Compound & Symmetry & Theory & Direct absorption at 589 nm [per μm] \\
\hline
sodium yttrium scandium telluride Na$_2$YScTe$_4$ & P2/m & ML-r2SCAN shifted to the HSE06 gap + spin-orbit coupling & 2.4 \\